| crystal | space group | theory | modulus of elasticity [GPa] |
|---|---|---|---|
| RbKBa5Nb8O26 | P2/m | ML-r2SCAN meta-GGA | 98 |
| Dy₆Co₁₉Ru₄ | F4̄3m | ML-r2SCAN meta-GGA | 127 |